compound & space group & theory & direction-averaged linear expansion coefficient α_L(300 K) computed with the r2SCAN functional [×10⁻⁶ K⁻¹] \\
\hline
triclinic AsBiCa8Sb8Y6 & No. 1 & ML-r²SCAN, quasi-harmonic to first order & 13.1 \\